## Pb₅Sn₁₅Ba₁₂ [I4₁32, no. 214]
ML-DFT (r2SCAN) results
direction-averaged coefficient of linear thermal expansion (CLTE) at room temperature: 17 ×10⁻⁶ K⁻¹

## AlScTe [P4/nmm, no. 129]
ML-r2SCAN+rVV10 results
bulk modulus B_0: 61 GPa

## Ho₂BaSi₂O₇Cl₂(1 0 3̄) slab [P1̄, no. 2], from the bulk band edges
ML-hybrid DFT (HSE06) results
remark: 4f levels left out
valence band maximum below the vacuum level: 8.2 eV

## RhBr₃(0 0 1) slab [C2/m, no. 12]
ML-r2SCAN+D4 results
valence band maximum below the vacuum level: 6.4 eV